# Learned estimates of DFT results

At the ML-r²SCAN with HSE06's shift level, melt-quenched amorphous SiO2–MgO–K2O (71.7 mol% SiO2, 21.4 mol% MgO, 7 mol% K2O) (remark: a learned potential made the glass; this method failed a lab check) shows a n at 633 nm of 1.496.
At the ML-r²SCAN with HSE06's shift level, melt-quenched amorphous ZnO–GeO2–SnO2–In2O3 (34.9 mol% ZnO, 31.8 mol% GeO2, 30.8 mol% SnO2, 2.6 mol% In2O3) (remark: a learned potential made the glass; this method failed a lab check) shows a n at 633 nm of 1.956.
At the ML-r²SCAN with HSE06's shift level, melt-quenched amorphous ZnO–Al2O3–WO3 (62.3 mol% ZnO, 19.8 mol% Al2O3, 18 mol% WO3) (remark: a learned potential made the glass; this method failed a lab check) shows a n at 633 nm of 1.887.
At the ML-r²SCAN with HSE06's shift level, amorphous Si73Ba27 oxynitride with 22% N (remark: a learned potential made the glass; this method failed a lab check) shows a n at 633 nm of 1.689.
According to ML-r²SCAN with HSE06's shift, melt-quenched amorphous TiO2–BaO–SiO2–GeO2 (53 mol% TiO2, 23 mol% BaO, 15 mol% SiO2, 9 mol% GeO2) (remark: a learned potential made the glass; this method failed a lab check) has a n at 633 nm of 1.981.
According to ML-r²SCAN with HSE06's shift, melt-quenched amorphous Bi2O3–ZrO2–Al2O3 (40.3 mol% Bi2O3, 50.7 mol% ZrO2, 9 mol% Al2O3) (remark: a learned potential made the glass; this method failed a lab check) has a n at 633 nm of 2.271.
At the ML-r²SCAN with HSE06's shift level, melt-quenched amorphous ZrO2–Nb2O5–Ta2O5 (63 mol% ZrO2, 21.2 mol% Nb2O5, 15.8 mol% Ta2O5) (remark: a learned potential made the glass; this method failed a lab check) shows a n at 633 nm of 2.179.
At the ML-r²SCAN with HSE06's shift level, amorphous Fe76Si17Y7 oxide (remark: a learned potential made the glass; this method failed a lab check) shows a n at 633 nm of 1.953.
At the ML-r²SCAN with HSE06's shift level, melt-quenched amorphous Si0.8Na0.2O0.38N0.88 (remark: a learned potential made the glass; this method failed a lab check) shows a n at 633 nm of 1.834.
According to ML-r²SCAN with HSE06's shift, amorphous Si83Co17 oxynitride with 66% N (remark: a learned potential made the glass; this method failed a lab check) has a n at 633 nm of 1.943.
According to ML-r²SCAN with HSE06's shift, amorphous Zn71Ti14Al9W6 oxide (remark: a learned potential made the glass; this method failed a lab check) has a n at 633 nm of 2.032.
According to ML-r²SCAN with HSE06's shift, melt-quenched amorphous Al0.31Mg0.29Si0.22Ca0.18O1.09N0.19 (remark: a learned potential made the glass; this method failed a lab check) has a n at 633 nm of 1.719.
According to ML-r²SCAN with HSE06's shift, melt-quenched amorphous In2O3–SnO2–WO3 (29 mol% In2O3, 45.2 mol% SnO2, 25.8 mol% WO3) (remark: a learned potential made the glass; this method failed a lab check) has a n at 633 nm of 2.068.
At the ML-r²SCAN with HSE06's shift level, melt-quenched amorphous Hf0.64Y0.36O0.73N0.73 (remark: a learned potential made the glass; this method failed a lab check) shows a n at 633 nm of 2.403.
According to ML-r²SCAN with HSE06's shift, amorphous Zn69Ti31 oxide (remark: a learned potential made the glass; this method failed a lab check) has a n at 633 nm of 2.130.
According to ML-r²SCAN with HSE06's shift, melt-quenched amorphous SnO2–WO3–Al2O3 (61.1 mol% SnO2, 27.8 mol% WO3, 11.1 mol% Al2O3) (remark: a learned potential made the glass; this method failed a lab check) has a n at 633 nm of 1.970.